## Ga₁₅ScPr₈Cs₂₄O₄₈ (No. 156)
ML-DD-RSH-CAM results
remark: 4f levels left out
estimated band gap: 6.21 eV

## fcc Au (111) contact to rhombohedral B (011̄2), fit 4
ML-r²SCAN+rVV10 with HSE06 band edges results
remark: this method failed a lab check
electron barrier: 1.58 eV